Surrogate-model predictions

Pnma PdGe(101) on Pm-3m LaPb3(100) by ML-predicted r2SCAN+rVV10 => work of interfacial separation 1.94 J/m²
Fm-3m Fe3Al(111) on P6/mmm HfB2(0001) by ML-predicted r2SCAN+rVV10 => work of interfacial separation 4.44 J/m²